Surrogate-model predictions

* θ-Al2O3 (space group C2/m), S on O's site next to interstitial vanadium (V, which isn't a vacancy): ML-predicted HSE06 (remark: shallow levels aren't counted) (0/-) level relative to the valence band maximum 6.22 eV
* bixbyite In2O3, barium–tin defect pair (Ba_In–Sn_In): surrogate HSE06 E_b (energy released on pairing) for Ba_In× + Sn_In• → (Ba_In–Sn_In)• 0.28 eV
* 4H-SiC (space group P63mc), O on C's site next to interstitial K: estimated HSE06 (remark: shallow levels aren't counted) (2+/+) level relative to the valence band maximum 1.42 eV
* Si, germanium–chlorine defect pair (Ge_Si–Cl_i): surrogate HSE06 E_b (energy released on pairing) for neutral pair from neutral constituents -0.05 eV